Surrogate-model predictions for materials that may not exist

We ran ML-HSE06 on U vacancy in Ba2ScUS6 (P21/c) (remark: further charges may be stable) and found that its transition level above valence band (0/-1) is 1.21 eV. When N substituting for O in bismuth indate (BiInO3) (Pna21, No. 33) is calculated with ML-r2SCAN with HSE06 band edges (remark: further charges may be stable), the transition level above valence band (0/-1) is 1.12 eV. When N substituting for O in Ba3BO3P (P63/mmc, No. 194) is calculated with ML-DD-RSH-CAM (remark: further charges may be stable), the transition level above valence band (0/-1) is 0.92 eV. We ran ML-r2SCAN with HSE06 band edges on a Hf-site vacancy in lithium hafnate (Li2HfO3) (C2/c, No. 15) (remark: further charges may be stable) and found that its transition level above valence band (0/-1) is 1.57 eV. We ran ML-HSE06 on Ba vacancy in Ba2Ca2Be2Cd3Te9 (Cmcm) (remark: further charges may be stable) and found that its transition level above valence band (0/-1) is 0.23 eV. We ran ML-r2SCAN with HSE06 band edges on interstitial F in K5FrF6 (C2/m, No. 12) (remark: further charges may be stable) and found that its transition level above valence band (0/-1) is 2.33 eV. When Li on Zn's site in Sr2ZnO3 (Pnma) is calculated with ML-r2SCAN with HSE06 band edges (remark: further charges may be stable), the transition level above valence band (0/-1) is 0.93 eV. When S substituting for F in AcRb2F5 (Cmcm, No. 63) is calculated with ML-HSE06 (remark: further charges may be stable), the transition level above valence band (0/-1) is 4.25 eV. When Al on Si's site in ZnSiAs2 (I-42d) is calculated with ML-HSE06 (remark: further charges may be stable), the transition level above valence band (0/-1) is 0.04 eV. We ran ML-r2SCAN with HSE06 band edges on N on O's site in Zn2MoO4(TeO3) (P21) (remark: further charges may be stable) and found that its transition level above valence band (0/-1) is 1.69 eV. When a F-site vacancy in AgK3F4 (I4/mmm, No. 139) is calculated with ML-DD-RSH-CAM (remark: further charges may be stable), the transition level above valence band (0/-1) is 6.57 eV. We ran ML-r2SCAN with HSE06 band edges on Be substituting for B in silver metaborate (AgBO2) (Cc, No. 9) (remark: further charges may be stable) and found that its transition level above valence band (0/-1) is 0.73 eV. We ran ML-DD-RSH-CAM on Cr on Ti's site in LiTiNbO5 (Cmc21) (remark: further charges may be stable) and found that its transition level above valence band (0/-1) is 2.57 eV. We ran ML-r2SCAN+rVV10 with HSE06 band edges on a K-site vacancy in InCd2KS4 (I-42m, No. 121) (remark: further charges may be stable) and found that its transition level above valence band (0/-1) is 0.47 eV. When a Zn-site vacancy in SnZnNaSb (P61, No. 169) is calculated with ML-r2SCAN+rVV10 with HSE06 band edges (remark: further charges may be stable), the transition level above valence band (0/-1) is 0.00 eV. When Nb substituting for Th in ThK2TeO6 (Fm-3m, No. 225) is calculated with ML-HSE06 (remark: further charges may be stable), the transition level above valence band (0/-1) is 4.18 eV. When a La-site vacancy in LaLiSe2 (P21/c, No. 14) is calculated with ML-r2SCAN with HSE06 band edges (remark: further charges may be stable), the transition level above valence band (0/-1) is 0.56 eV. We ran ML-r2SCAN+rVV10 with HSE06 band edges on Nb substituting for Ti in Ti3Pb2O8 (C2/m, No. 12) (remark: further charges may be stable) and found that its transition level above valence band (0/-1) is 2.68 eV. When an O-site vacancy in MnV2O9I (Pbcm, No. 57) is calculated with ML-r2SCAN with HSE06 band edges (remark: further charges may be stable), the transition level above valence band (0/-1) is 1.88 eV. When a H interstitial defect in bismuth niobate (BiNbO4) (P-1, No. 2) is calculated with ML-DD-RSH-CAM (remark: further charges may be stable), the transition level above valence band (0/-1) is 4.04 eV. We ran ML-HSE06 on Li on Mn's site in Ca3Zr7MnV2O24 (P-4) (remark: further charges may be stable) and found that its transition level above valence band (0/-1) is 1.00 eV. When N on O's site in Cd5OS4 (I-4m2) is calculated with ML-r2SCAN with HSE06 band edges (remark: further charges may be stable), the transition level above valence band (0/-1) is 1.52 eV. We ran ML-HSE06 on Ti on Ga's site in InGaAs2 (I-42d) (remark: further charges may be stable) and found that its transition level above valence band (0/-1) is 0.98 eV. When Zr substituting for Sc in Sc4Ba3O9 (R-3m, No. 166) is calculated with ML-HSE06 (remark: further charges may be stable), the transition level above valence band (0/-1) is 4.60 eV.